# Surrogate-model predictions (not simulated directly)

According to ML-r2SCAN+rVV10, Tl3Ac2PuS6 [#12] has a spin-orbit-corrected formation energy per atom of -1.67 eV/atom.